Estimated by a model fitted to DFT

## baddeleyite-type hafnia, substitutional C on the Hf site paired with substitutional S on the O site
ML-estimated HSE06 hybrid DFT results
binding energy for Fermi level at the host's own trapped hole's level (energy cost of separating the pair): 2.52 eV

## β-gallium(III) oxide, substitutional Mo on the Ga site paired with interstitial Fe
estimated HSE06 hybrid DFT results
binding energy for Fermi level at the host's own trapped hole's level (energy cost of separating the pair): -2.43 eV

## 3C-SiC in F-43m, N on Si's site next to Na on C's site
ML-predicted HSE06 hybrid DFT results
binding energy for N_Si⁺ + Na_C⁺ → (N_Si-Na_C)²⁺ (energy cost of separating the pair): 2.11 eV

## α-Al2O3 in R-3c, Cl on O's site next to Te on O's site
ML-predicted HSE06 hybrid DFT results
binding energy for EF at the CBM (energy cost of separating the pair): 0.97 eV

## silicon, interstitial Co paired with interstitial Li
ML-predicted HSE06 hybrid DFT results
binding energy for neutral defects (energy cost of separating the pair): 0.27 eV

## gallium(III) nitride, substitutional Cu on the Ga site paired with substitutional Sr on the Ga site
estimated HSE06 hybrid DFT results
binding energy for Cu_Ga⁰ + Sr_Ga⁺ → (Cu_Ga-Sr_Ga)⁺ (energy cost of separating the pair): 0.92 eV

## α-quartz silicon dioxide in P3₂21, substitutional As on the Si site paired with substitutional Se on the O site
estimated HSE06 hybrid DFT results
binding energy for neutral defects (energy cost of separating the pair): 1.1 eV

## cubic diamond (carbon), substitutional Ge paired with interstitial Cu
surrogate HSE06 hybrid DFT results
binding energy for Ge_C⁰ + Cuᵢ⁻ → (Ge_C-Cuᵢ)⁻ (energy cost of separating the pair): 0.49 eV